Crystal; Functional; Remark; Gate electrode EWF [eV]
W3Hf/a-HfO2 interface; ML-DFT (r2SCAN); "a learned potential made the glass; this method failed a lab check"; 3.67
Ta3Cr/a-ZrO2 interface; ML-DFT (r2SCAN); "a learned potential made the glass; this method failed a lab check"; 3.93
Zn3Cu on amorphous HfO2; ML-DFT (r2SCAN); "a learned potential made the glass; this method failed a lab check"; 3.85
crystalline ReTaN2/a-ZrO2 interface; ML-DFT (r2SCAN); "a learned potential made the glass; this method failed a lab check"; 4.33